According to ML-DFT-r2SCAN, Cu₈TiGe₇O₈N₈ (P-3m1, #164) has an optical dielectric constant of 6.2.
At the ML-DFT-r2SCAN level, InLa(CN₂)₂ (C222, #21) shows an optical dielectric constant of 4.9.